# Predictions of a model fitted to DFT for possibly hypothetical materials (not first-principles results)

Calculations on PdAgSn2 in P-3m1 with ML-r²SCAN (remark: probably metallic, and in good metals electrons carry most of the heat) yield a glass limit of κ_lat of 0.52 W m⁻¹ K⁻¹.
Calculations on Mg3Rh2Pt in Cmmm with ML-r²SCAN (remark: probably metallic, and in good metals electrons carry most of the heat) yield a glass limit of κ_lat of 1.0 W m⁻¹ K⁻¹.
Calculations on Ta6Nb4As3S2 in P4mm with ML-r²SCAN (remark: probably metallic, and in good metals electrons carry most of the heat) yield a glass limit of κ_lat of 0.74 W m⁻¹ K⁻¹.
Calculations on ThZr4TiBiTe9 in R-3m with ML-r²SCAN+rVV10 (remark: probably metallic, and in good metals electrons carry most of the heat) yield a glass limit of κ_lat of 0.45 W m⁻¹ K⁻¹.
With ML-r²SCAN+rVV10, we obtain for Sr2MnTe2F2 in P-4m2 a glass limit of κ_lat of 0.55 W m⁻¹ K⁻¹.
With ML-r²SCAN, we obtain for Nb4ZrN4 in I4/m (remark: probably metallic, and in good metals electrons carry most of the heat) a glass limit of κ_lat of 1.7 W m⁻¹ K⁻¹.
Calculations on Er4Ni3Si in Pmm2 with ML-r²SCAN (remark: probably metallic, and in good metals electrons carry most of the heat) yield a glass limit of κ_lat of 0.54 W m⁻¹ K⁻¹.
With ML-r²SCAN+U, we obtain for Ba9Fe8Cu2Sn3O33 in P-3m1 (remark: probably metallic, and in good metals electrons carry most of the heat) a glass limit of κ_lat of 1.4 W m⁻¹ K⁻¹.
Calculations on LaYIn in P4/nmm with ML-r²SCAN (remark: probably metallic, and in good metals electrons carry most of the heat) yield a glass limit of κ_lat of 0.38 W m⁻¹ K⁻¹.
With ML-r²SCAN, we obtain for SnPdPtCu in I-4m2 (remark: probably metallic, and in good metals electrons carry most of the heat) a glass limit of κ_lat of 0.73 W m⁻¹ K⁻¹.
With ML-r²SCAN, we obtain for Rh3Cu2Sb in P-3m1 (remark: probably metallic, and in good metals electrons carry most of the heat) a glass limit of κ_lat of 0.9 W m⁻¹ K⁻¹.
Calculations on C22H4F10N4O2 in P-1 with ML-r²SCAN+rVV10 yield a glass limit of κ_lat of 0.8 W m⁻¹ K⁻¹.
With ML-r²SCAN, we obtain for MgVPd5Au in C2/m (remark: probably metallic, and in good metals electrons carry most of the heat) a glass limit of κ_lat of 0.82 W m⁻¹ K⁻¹.
With ML-r²SCAN, we obtain for YNi2Al5 in Immm (remark: probably metallic, and in good metals electrons carry most of the heat) a glass limit of κ_lat of 1.3 W m⁻¹ K⁻¹.
With ML-r²SCAN+U, we obtain for TiZnGaSnP3O13 in Cm a glass limit of κ_lat of 1.2 W m⁻¹ K⁻¹.
With ML-r²SCAN, we obtain for PtAu in R-3m (remark: probably metallic, and in good metals electrons carry most of the heat) a glass limit of κ_lat of 0.57 W m⁻¹ K⁻¹.